crystal	space group	method	predicted band gap [eV]
BaMgTeS	P3	ML-G0W0 with spin-orbit coupling	3.46
NaTlHfCl$_6$	P$\bar{3}$1c	ML-HSE06	4.49
SrCl$_2$	Pbca	ML-HSE06	6.87
Cs2NiTe2	Pmmn	ML-DD-r2SCANH with spin-orbit coupling	1.76
Ba$_3$CuTe$_2$O$_9$	Imm2	ML-HSE06	0.00
Ag$_2$HgSiO$_4$	I$\bar{4}$	ML-HSE06	1.07
Fr$_2$AgYBr$_6$	Fm$\bar{3}$m	ML-HSE06	4.55
Ba$_7$SbBi$_2$O$_2$	I4/mmm	ML-HSE06	0.00
C$_{14}$H$_{13}$ClPb$_2$OS	P$\bar{1}$	ML-HSE06	3.46
Sr$_2$GaNi$_5$Pt$_3$	Amm2	ML-HSE06	0.00
Sr$_2$ReHfC$_6$	Fm$\bar{3}$m	ML-HSE06	0.00
AlInPbS$_4$	P2$_1$/c	ML-HSE06+D3	2.66
GaO	P4$_2$/mmc	ML-HSE06	2.88
LaY$_2$ScS$_6$	R3	ML-HSE06	3.37
NiHfO$_3$	R$\bar{3}$	ML-HSE06	5.30
Rb$_2$SiTe$_3$	C2/m	ML-HSE06	1.86
Li$_4$P$_2$O$_7$	P2$_1$/c	ML-DD-r2SCANH with spin-orbit coupling	10.55
Si$_3$As$_2$Se$_8$	C2/m	ML-QSGW	1.75
N$_2$CrAlO$_6$	R$\bar{3}$	ML-PBE0	4.99
SrCeO3	Pnma	ML-G0W0 with spin-orbit coupling	4.67
Be$_2$Ga$_4$Th$_2$SiO$_{14}$	P3$_1$	ML-HSE06	5.75
PbLa$_2$O$_4$	P$\bar{1}$	ML-HSE06	3.35
BiAsSO$_5$	P$\bar{6}$m2	ML-DD-r2SCANH with spin-orbit coupling	4.19
Na$_3$TlBr$_6$	P2$_1$/c	ML-HSE06	2.67